{"compound": "tetragonal silver manganese fluoride Ag3MnF7", "space_group": "P4/mnc", "method": "ML-r²SCAN+rVV10", "saturation magnetic polarisation Js [T]": 0.20}
{"compound": "Na3NiB3O8", "space_group": "R-3m", "method": "ML-r2SCAN", "bandgap (r2SCAN, SOC not included) [eV]": 1.3}